Surrogate-model predictions

Fd-3m SrPd2(111) on F-43m ZnS(110)
functional: ML-estimated r2SCAN+rVV10
remark: this method failed a lab check: work of separation
interface separation energy: 1.14 J m⁻²

CuBSe2(110) covered by Ir4Si5(001)
functional: ML-estimated r2SCAN+rVV10
remark: this method failed a lab check: work of separation
interface separation energy: 1.21 J m⁻²

RbTmO2(0001) covered by CaH2(001)
functional: ML-estimated r2SCAN+rVV10
interface separation energy: 0.3 J m⁻²

CaMg2N2(10-11) covered by Li2Te(110)
functional: ML-estimated r2SCAN+rVV10
interface separation energy: 0.51 J m⁻²

CuInO2(11-20) covered by Li3P(0001)
functional: ML-estimated r2SCAN+rVV10
interface separation energy: 1.42 J m⁻²

Nb5Si3(100) covered by Zr(10-10)
functional: ML-estimated r2SCAN+rVV10
interface separation energy: 3.96 J m⁻²

Rb2Se(110) covered by MgSe(100)
functional: ML-estimated r2SCAN+rVV10
interface separation energy: 0.47 J m⁻²

Co2B(110) covered by LaGa2(10-11)
functional: ML-estimated r2SCAN+rVV10
interface separation energy: 3.32 J m⁻²

Cu(111)/CaSnO3(001) interface
functional: ML-estimated r2SCAN+rVV10
remark: this method failed a lab check: a work of adhesion's change between two substrates
work of interfacial separation per unit area: 1.45 J m⁻²

SrO(100) covered by RbCl(110)
functional: ML-estimated r2SCAN+rVV10
interface separation energy: 0.29 J m⁻²

CaSe(100) covered by tetragonal MoO2(001)
functional: ML-estimated r2SCAN+rVV10
remark: this method failed a lab check: work of separation
interface separation energy: 1 J m⁻²

B13C2(0001) covered by NdCd(111)
functional: ML-estimated r2SCAN+rVV10
interface separation energy: 3.89 J m⁻²

cubic TaN(100) covered by Ta2C(0001)
functional: ML-estimated r2SCAN+rVV10
interface separation energy: 3.76 J m⁻²

Y3Ge4(001) covered by hexagonal YSi2(11-20)
functional: ML-estimated r2SCAN+rVV10
interface separation energy: 1.49 J m⁻²

BaWO4(112) covered by Li(110)
functional: ML-estimated r2SCAN+rVV10
remark: this method failed a lab check: work of separation
interface separation energy: 0.89 J m⁻²

PtIn2(111) covered by LaMg3(111)
functional: ML-estimated r2SCAN+rVV10
interface separation energy: 1.98 J m⁻²